## SrNi4O8 (space group R-3m), neutral O vacancy
ML-r2SCAN results
change in total supercell magnetisation on introducing a vacancy: 0.324 Bohr magnetons

## AlSrSi4Mg2 (space group P-6m2)
ML-r2SCAN results
Young modulus: 88 GPa

## Ra₂Y₄Bi₃As₂ (space group P2/m)
ML-r2SCAN+rVV10 results
absorptive part of the interband relative permittivity at 1.25 eV: 4.96

## Cd₂SiPt₂O₈ (space group Cm)
ML-r2SCAN+rVV10 results
mass density: 8.38 g/cm^3

## ZnInAlO₄ (space group I4̄)
ML-r2SCAN+rVV10 results
effective hole mass parallel to the ab plane: 2.93 m_e

## Fe₇Cu₃Sb₁₄SO₄₈ (space group P1̄)
ML-r2SCAN results
estimated lowest direct bandgap: 0.85 eV

## IrBSe (space group P2₁3)
ML-r2SCAN results
m* (hole polaron): 0.53 m_e

## Sr₃Ga₂Ge₃O₅F₁₄ (space group P31c), 300 K
ML-r2SCAN results
median τ of heat-carrying phonons: 1.84 ps

## NaCuSbO₄ (space group I4̄)
ML-r2SCAN+U results
μ_0M_s: 0.009 T

## NbNiSn₂ (space group P6₃/mmc)
ML-r2SCAN results
root mean square (RMS) electron velocity on the Fermi surface: 3.63 ×10⁵ m/s

## ZrTi₂Cr₁₂Mo₃ (space group Pc)
ML-r2SCAN results
absorptive part of the interband relative permittivity at 1 eV: 51.1

## Ga₇TeSe₉ (space group P2₁)
ML-HSE06 results
estimated lowest direct bandgap: 2.00 eV

## Na₂Nb₄O₁₁ (space group R3̄c)
ML-r2SCAN shifted to the HSE06 gap results
direct absorption onset at α = 1 μm⁻¹: 4.43 eV

## KCdSb (space group P4/nmm), Ti_Sb defect, under the most favorable growth conditions for the defect
ML-r2SCAN+rVV10 with HSE06 band edges results
remark: further charges may be stable
E_form at the VBM (q = -1): 2.51 eV

## RbNa3Ta2Nb2O12 (space group R-3), neutral O vacancy, O-rich
ML-r2SCAN results
formation energy without structural relaxation: 6.5 eV

## KAl₂SbO₆ (space group P1)
ML-r2SCAN results
vibrational free energy at 600 K: -23 meV atom⁻¹